Q: What does ML-r²SCAN give for In4MnOSe6 in P63mc (at 300 K)?
A: The percentage of κ<sub>lat</sub> carried by phonon coherences is 13.1.

Task: estimate the ML-r²SCAN result for Li<sub>2</sub>KP<sub>3</sub>O<sub>9</sub> in P-1, #2 (temperature: 300 K).
Answer: percentage of κ<sub>lat</sub> carried by phonon coherences 29.8

Q: What does ML-r²SCAN give for barium pyroborate in P2<sub>1</sub>/c, #14 (temperature: 300 K)?
A: The percentage of κ<sub>lat</sub> carried by phonon coherences is 21.6.

Q: What does ML-r²SCAN give for TiCaTeO<sub>6</sub> in Pna2<sub>1</sub>, #33 (temperature: 300 K)?
A: The percentage of κ<sub>lat</sub> carried by phonon coherences is 11.1.

Task: estimate the ML-r2SCAN+U result for CoNi<sub>2</sub>NaO<sub>4</sub> in P2/m, #10 (temperature: 300 K).
Answer: percentage of κ<sub>lat</sub> carried by phonon coherences 1.2

Task: estimate the ML-r2SCAN+U result for WCoSmLiO<sub>6</sub> in P2<sub>1</sub>, #4 (temperature: 300 K).
Answer: percentage of κ<sub>lat</sub> carried by phonon coherences 11.2

Task: estimate the ML-r²SCAN result for BaInBr5 in C2/c (at 300 K).
Answer: percentage of κ<sub>lat</sub> carried by phonon coherences 38.9

Q: What does ML-r²SCAN give for C<sub>22</sub>H<sub>26</sub>N<sub>4</sub>O<sub>4</sub> in P-1, #2 (temperature: 300 K)?
A: The percentage of κ<sub>lat</sub> carried by phonon coherences is 17.7.

Task: estimate the ML-r²SCAN result for MgSnF6 in R-3 (at 300 K).
Answer: percentage of κ<sub>lat</sub> carried by phonon coherences 5.3

Task: estimate the ML-r²SCAN result for TiBa<sub>6</sub>O<sub>8</sub> in Fm-3m, #225 (temperature: 300 K).
Answer: percentage of κ<sub>lat</sub> carried by phonon coherences 29.5

Task: estimate the ML-r2SCAN+rVV10 result for PtSiSeS<sub>2</sub> in C2/m, #12 (temperature: 300 K).
Answer: percentage of κ<sub>lat</sub> carried by phonon coherences 0.2

Q: What does ML-r²SCAN give for V<sub>3</sub>MgLi<sub>3</sub>Sr<sub>3</sub>F<sub>20</sub> in P1, #1 (temperature: 300 K)?
A: The percentage of κ<sub>lat</sub> carried by phonon coherences is 35.2.

Q: What does ML-r²SCAN give for CaK<sub>2</sub>P<sub>4</sub>O<sub>12</sub> in I-4, #82 (temperature: 300 K)?
A: The percentage of κ<sub>lat</sub> carried by phonon coherences is 28.5.

Task: estimate the ML-r2SCAN+U result for VMo<sub>2</sub>O<sub>5</sub> in C2/c, #15 (temperature: 300 K).
Answer: percentage of κ<sub>lat</sub> carried by phonon coherences 2.8

Task: estimate the ML-r²SCAN result for Cs1 O8 Sm1 W2 in C2/c, no. 15 (300 K).
Answer: percentage of κ<sub>lat</sub> carried by phonon coherences 11.4

Task: estimate the ML-r²SCAN result for KGdO2 in R-3m (at 300 K).
Answer: percentage of κ<sub>lat</sub> carried by phonon coherences 1.9